Ca3Al4 (space group Fdd2)
functional: ML-r2SCAN+rVV10
estimated band gap: 0.00 eV

Rb6Au2Se (space group Immm)
functional: ML-r2SCAN+rVV10
estimated band gap: 0.00 eV